Estimated by a model fitted to DFT

We ran estimated r2SCAN on diffusion of carbon-site cadmium via carbon vacancies in carborundum in P63mc, No. 186 (4H, q=-1) and found that its migration barrier is 4.5 eV. We ran ML-r2SCAN on ruthenium diffusing interstitially in tungsten(IV) selenide in P63/mmc, No. 194 (bulk 2H, q=+1) and found that its migration barrier is 1.3 eV. We ran surrogate r2SCAN on cadmium diffusing interstitially in germanium(IV) oxide in P3121, No. 152 (α-quartz, q=+2) and found that its migration barrier is 0.29 eV. We ran ML-predicted r2SCAN on Cr migration by the interstitial mechanism in ZrO2 in P21/c (monoclinic, charge 0) and found that its migration barrier is 2.41 eV. When boron diffusing interstitially in yttrium(III) fluoride in Pnma, No. 62 (orthorhombic, q=-1) is calculated with surrogate r2SCAN, the migration barrier is 1.18 eV. When Se migration by the interstitial mechanism in BeO in P63mc (wurtzite, charge +2) is calculated with surrogate r2SCAN, the migration barrier is 1.94 eV. When manganese diffusing interstitially in aluminum(III) oxide in R-3c, No. 167 (corundum, q=+2) is calculated with estimated r2SCAN, the migration barrier is 3.21 eV.